Estimated by a model fitted to DFT

formula & space group & case & functional & remark & result \\
\hline
bixbyite yttrium oxide & - & N_O–P_O center & ML-estimated hybrid DFT (HSE06) & - & complex binding energy (neutral defects, isolated defects minus complex) 1.6 eV \\
4H-SiC & P63mc & Mn on Si's site next to Si on C's site & surrogate hybrid DFT (HSE06) & - & complex binding energy (EF at the CBM, isolated defects minus complex) 0.35 eV \\
zinc oxide & - & Cl_O–Si_Zn center & ML-estimated hybrid DFT (HSE06) & - & complex binding energy (neutral defects, isolated defects minus complex) -1.72 eV \\
corundum (alumina) & - & Ta_Al–Ti_Al center & surrogate hybrid DFT (HSE06) & - & complex binding energy (Ta_Al[2+] + Ti_Al[+] -> (Ta_Al-Ti_Al)[3+], isolated defects minus complex) -0.78 eV \\
gallium nitride & - & Mg_Ga–K_i center & ML-hybrid DFT (HSE06) & - & complex binding energy (Mg_Ga[-] + K_i[+] -> (Mg_Ga-K_i)[0], isolated defects minus complex) 0.67 eV \\
rhombohedral lanthanum aluminate & - & C_O–V_La center & ML-estimated hybrid DFT (HSE06) & shallow levels aren't counted & (3+/+) thermodynamic transition level above the valence band edge 2.32 eV \\
rutile SnO2 & P42/mnm & Ca on Sn's site next to Ga on Sn's site & estimated hybrid DFT (HSE06) & shallow levels aren't counted & (+/0) thermodynamic transition level above the valence band edge 0.44 eV \\
2H-molybdenum disulfide & - & Nb_Mo–P_Mo center & surrogate hybrid DFT (HSE06) & shallow levels aren't counted & (0/-) thermodynamic transition level below the conduction band edge 1.32 eV \\
InGaZnO4 & P2/m & P on Ga's site next to W on Zn's site, an ordered alloy & estimated hybrid DFT (HSE06) & - & complex binding energy (P_Ga[2+] + W_Zn[3+] -> (P_Ga-W_Zn)[5+], isolated defects minus complex) -1.42 eV \\
monoclinic HZO & Pc, no. 7 & Ca_Hf–Sc_Hf center, ordered alloy & ML-hybrid DFT (HSE06) & shallow levels aren't counted & (0/-) thermodynamic transition level above the valence band edge 0.97 eV \\
aluminum nitride & - & Li_Al–Cr_i center & ML-hybrid DFT (HSE06) & - & complex binding energy (neutral defects, isolated defects minus complex) 6.49 eV \\
ordered zinc blende InGaAs2 & - & Li diffusing interstitially, charge state +1 & ML-predicted DFT (r2SCAN) & - & migration barrier 0.49 eV \\
argutite (germanium dioxide) & - & Ga_O–I_O center & ML-hybrid DFT (HSE06) & - & complex binding energy (Ga_O[3+] + I_O[+] -> (Ga_O-I_O)[4+], isolated defects minus complex) -0.11 eV \\
silicon & - & Zn_Si–Fe_i center & ML-hybrid DFT (HSE06) & - & complex binding energy (EF at the CBM, isolated defects minus complex) 0.88 eV \\
germanium & - & Mo_Ge–Sn_Ge center & surrogate hybrid DFT (HSE06) & shallow levels aren't counted & (2+/+) thermodynamic transition level above the valence band edge 0.33 eV \\
cubic BAs & F-43m & Hf on B's site next to S on As's site & ML-estimated hybrid DFT (HSE06) & shallow levels aren't counted & (2+/0) thermodynamic transition level above the valence band edge 0.99 eV \\
monoclinic gallium oxide & - & Be_Ga–Y_Ga center & ML-predicted hybrid DFT (HSE06) & shallow levels aren't counted & (+/0) thermodynamic transition level above the valence band edge 0.7 eV \\
cubic diamond (carbon) & - & Ge_C–N_i center & ML-hybrid DFT (HSE06) & shallow levels aren't counted & (+/0) thermodynamic transition level above the valence band edge 1.75 eV \\
tetragonal zirconium silicate & I41/amd, no. 141 & complex formed by a Fe atom occupying a Si lattice site and an interstitial vanadium atom & estimated hybrid DFT (HSE06) & shallow levels aren't counted & (3+/2+) thermodynamic transition level below the conduction band edge 6.18 eV \\
zinc-blende ZnSe & F-43m & P on Zn's site next to Te on Se's site & ML-hybrid DFT (HSE06) & - & complex binding energy (P_Zn[+] + Te_Se[0] -> (P_Zn-Te_Se)[+], isolated defects minus complex) 0.45 eV \\
m-hafnium oxide & - & V_O–N_i center & ML-predicted hybrid DFT (HSE06) & - & complex binding energy (V_O[2+] + N_i[2+] -> (V_O-N_i)[4+], isolated defects minus complex) -0.22 eV \\
gallium arsenide & - & diffusion of the C_As-V_As complex, charge state -2 & surrogate DFT (r2SCAN) & - & migration barrier 2.54 eV \\
zinc blende ZnS & - & Co diffusing interstitially, charge state +2 & estimated hybrid DFT (HSE06) & - & migration barrier 0.56 eV \\
gallium phosphide & - & S_P–Sn_Ga center & ML-estimated hybrid DFT (HSE06) & - & complex binding energy (S_P[+] + Sn_Ga[+] -> (S_P-Sn_Ga)[2+], isolated defects minus complex) -0.58 eV \\
alpha-quartz silica & - & F_O–Zn_Si center & ML-predicted hybrid DFT (HSE06) & shallow levels aren't counted & (-/3-) thermodynamic transition level above the valence band edge 7.64 eV \\
BN & F-43m & Cu migration by the interstitial mechanism, zinc-blende, charge +2 & ML-hybrid DFT (HSE06) & - & migration barrier 1.1 eV \\
m-zirconia & - & H_i–Li_i center & ML-predicted hybrid DFT (HSE06) & shallow levels aren't counted & (2+/0) thermodynamic transition level below the conduction band edge 1.5 eV \\
rock salt titanium carbide & - & diffusion of the Pd_C-V_C complex & ML-estimated DFT (r2SCAN) & - & migration barrier 4.86 eV \\
hexagonal lanthanum oxide & - & S diffusing interstitially, charge state 0 & ML-predicted DFT (r2SCAN) & - & migration barrier 0.89 eV \\
orthorhombic nickel monosilicide & - & diffusion of the Bi_Ni-V_Ni complex & ML-DFT (r2SCAN) & - & migration barrier 2.63 eV \\
cadmium telluride & - & F_Te–Y_Cd center & estimated hybrid DFT (HSE06) & - & complex binding energy (neutral defects, isolated defects minus complex) 0.98 eV \\
2H-tungsten disulfide & P63/mmc, no. 194 & Na_i–S_i center & ML-predicted hybrid DFT (HSE06) & - & complex binding energy (neutral defects, isolated defects minus complex) 0.85 eV \\